# Estimates from a network trained on simulations for real and hypothetical materials (not calculations)

[ML-HSE06 with spin–orbit coupling] In0.6875Ga0.3125As0.25P0.75/Ga0.5625In0.4375As heterojunction on InAs(110) (remark: this method failed a lab check): valence band offset ΔEv (positive if lower in In0.4375Ga0.5625As) = -0.22 eV
[ML-HSE06 with spin–orbit coupling] GaSb0.4375As0.5625/Cd0.75Mg0.25S0.5Se0.5 heterojunction on InSb(001) (remark: this method failed a lab check): valence band offset ΔEv (positive if lower in Cd0.75Mg0.25S0.5Se0.5) = 1.41 eV
[ML-HSE06 with spin–orbit coupling] MgTe0.1875S0.8125/Cd0.4375Mg0.5625S0.8125Se0.1875 heterojunction on GaAs(110) (remark: this method failed a lab check): valence band offset ΔEv (positive if lower in Cd0.4375Mg0.5625S0.8125Se0.1875) = 0.44 eV
[ML-HSE06 with spin–orbit coupling] In0.3125Ga0.6875As0.375Sb0.625/aluminum antimonide heterojunction on In0.25Al0.75As0.25Sb0.75(001) (remark: this method failed a lab check): valence band offset ΔEv (positive if lower in AlSb) = 0.32 eV